Estimated by a model fitted to DFT

WC(10-10)/PdTe(10-10) interface by estimated r2SCAN+rVV10 → work of separation 1.54 J m-2
P4/mmm MnPt(110) on Cmcm SrSn(111) by estimated r2SCAN+rVV10 → work of separation 2.03 J m-2
CuAu(101) on W5Si3(101) (W5Si3 structure) by estimated r2SCAN+rVV10 (remark: this method has passed no lab check, and failed one on pairs that react) → work of separation 3.16 J m-2
CuBSe2(103)/PbO(100) interface by estimated r2SCAN+rVV10 → work of separation 0.31 J m-2
NbIr(100)/Ag(111) interface by estimated r2SCAN+rVV10 → work of separation 2.91 J m-2
AuZn(110)/AlSb(110) interface by estimated r2SCAN+rVV10 (remark: this method failed a lab check: work of separation) → work of separation 1.25 J m-2
TiC(100)/Ho(10-10) interface by estimated r2SCAN+rVV10 → work of separation 2.79 J m-2
P-62m Pt2Ge(10-10) on I4/m Ti5Se4(110) by estimated r2SCAN+rVV10 → work of separation 1.96 J m-2